# Learned estimates of DFT results for materials that may not exist

Task: estimate the ML-r²SCAN+rVV10 result for 4H SiC(11-20) on top of Mo(110) (remark: this method failed a lab check).
Answer: work of separation 4.41 J/m²

Q: What does ML-r²SCAN+rVV10 give for P63/mmc C(0001) on P4/nmm SrTiN2(001) (remark: this method failed a lab check)?
A: The work of separation is 0.51 J/m².

Task: estimate the ML-r²SCAN+rVV10 result for PbS(100) on top of Sr₃SiO(010), lattice match 3 (remark: this method failed a lab check).
Answer: work of separation 0.95 J/m²

Task: estimate the ML-r²SCAN+rVV10 result for TaBO₄(110) on top of SrS₂(001) (remark: this method failed a lab check).
Answer: work of separation 0.87 J/m²